| Formula | Space group | System | Method | Remark | Result |
|---|---|---|---|---|---|
| monoclinic AcCN2Cl | P2_1/m | Vac_Cl | an ML model of the study of a defect (r²SCAN+rVV10, against HSE06's band edges) | further charges may be stable | defect's formation energy in mid-gap, under the growth that favours it 0.5 eV |
| monoclinic Lu8H8CuP4LiO2Se4 | P2_1/c | - | ML-r²SCAN+rVV10 | - | hole mass 0.7 m_e |
| interface of Ga0.8125In0.1875As with In0.0625Al0.5625Ga0.375As0.375Sb0.625 on a (001) GaP substrate | - | - | ML-HSE06 + spin-orbit coupling | this method failed a lab check | hole barrier from the first layer into the second -0.5 eV |
| Mg2ZnO3 | P-3m1 | (0001) surface | ML-RPBE | - | adsorption energy of S by RPBE 1.0 eV |
| MgH24C12O2 | Imm2 | neutral O vacancy, O-rich | ML-r2SCAN | - | defect formation energy 3.6 eV |
| triclinic BaGe2O5 (barium digermanate) | P-1 | paired Ba-on-Ge and Ge-on-Ba antisites, charge: 0 | ML-r2SCAN | - | energy to exchange two nearby atoms 6.9 eV |
| (201) tetragonal Ru5Y2GeB2 surface | P4/mbm | - | ML-r2SCAN | - | work function 3.9 eV |
| hexagonal Ga3CoPr8 | P6_3mc | - | ML-r2SCAN | - | plasma frequency 1.0 eV |
| tetragonal IrNbTa | I4mm | - | ML-r2SCAN | - | resistivity at 300 K 20 μΩ cm |
| 50.5TiO₂·46.4HfO₂·3.1Ta₂O₅ glass | - | - | ML-r²SCAN+rVV10 | a learned potential made the glass | density 6.8 g/cm³ |
| (010) monoclinic Mg3LaGe2 surface | C2/m | - | ML-r2SCAN | - | work function 3.6 eV |
| orthorhombic Y2S3 (yttrium(III) sulfide) | Fddd | (010) slab | ML-r2SCAN | - | ionization potential 5.6 eV |